Wherever a method is named below, the value is a machine-learned estimate of what it would give, not a calculation or measurement. Some random noise has been added.

The table lists the ML-HSE sequential binding energy (energy with which the preformed neutral cluster holds one further neutral interstitial) for one Zn atom in an interstitial position bound to a single CV defect in diamond-cubic germanium (Fd-3m, no. 227) as about 5.0 eV.
For a system consisting of a vacancy of Si next to interstitial S in zinc-blende SiGe (F-43m, an ordered alloy), the ML-HSE E_bind for neutral pair from neutral constituents (isolated defects minus complex) is 3.1 eV.
As for a Ge monovacancy paired with O at an interstitial site in zinc-blende Si0.5Ge0.5 (F-43m, ordered alloy structure), the binding energy of the complex (neutral defects, > 0 is attractive) with ML-HSE comes out at about 2.1 eV.
For a system consisting of a nearest-neighbor La_Si–Br_Ge pair in zinc blende SiGe (compositionally ordered alloy), the ML-HSE association energy for neutral pair from neutral constituents (> 0 is attractive) is 3.5 eV.
Note on a dopant-vacancy complex of composition B2V in diamond cubic Si (Fd-3m) with a single Ti interstitial attached: incremental binding energy (separate cluster and interstitial minus the combined complex, all neutral) with ML-HSE is 3.92 eV.
Going by ML-HSE, the E_b for neutral pair from neutral constituents (> 0 is attractive) for the zinc-gallium pair (Znᵢ–Ga_Ge) in germanium (Ge) should be about 1.2 eV.
Within ML-HSE, the complex binding energy (> 0 is attractive) for neutral pair from neutral constituents for H on Ge's site next to interstitial Zn in zinc-blende SiGe (F-43m, an ordered alloy) comes to 4.19 eV.
With exchange and correlation described by ML-HSE, the overall cluster binding energy (all species neutral, positive when more stable than the fully separated parts) for the vacancy-dopant cluster Mg3V in diamond-cubic Ge is 3.38 eV.
The ML-HSE binding energy (positive if they attract) (between neutral defects) for the Pt_Si-In_Si complex in zinc-blende SiGe (F-43m, an ordered alloy) is about 0.4 eV.
System: the complex formed by Nb on the Si site and Se on the Ge site in zincblende SiGe (ordered alloy phase); functional: ML-HSE; E$_{bind}$ (positive if bound) for neutral pair from neutral constituents: 1.2 eV.
With exchange and correlation described by ML-HSE, the capture energy (drop in energy on adding one neutral interstitial to the neutral cluster) for the complex formed when the N_i defect joins a monovacancy with one N substituted in its first shell in diamond cubic Si (Fd3̄m) is 4.4 eV.
We consider F_i-O_Ge in zinc-blende Si0.5Ge0.5 (an ordered alloy), for which the ML-HSE binding energy (neutral pair from neutral constituents, positive if bound) is 2.47 eV.
The ML-HSE number for the pair binding energy (neutral defects, energy cost of separating the pair) of Co on a lattice site adjacent to the Au interstitial in silicon is 2.5 eV.
For the B_Si-C_i associate in zinc-blende Si0.5Ge0.5 (#216, alloy with ordered site occupancy), the binding energy (positive if they attract) (between neutral defects) expected from ML-HSE is about 1.65 eV.
Property: pair binding energy for neutral pair from neutral constituents (positive = bound); system: a pair made of a Cd substitutional on Ge and a Sn substitutional on Si (CdGe–SnSi) in zinc-blende Si<sub>0.5</sub>Ge<sub>0.5</sub> (ordered alloy); ML-HSE value: about 0.4 eV.
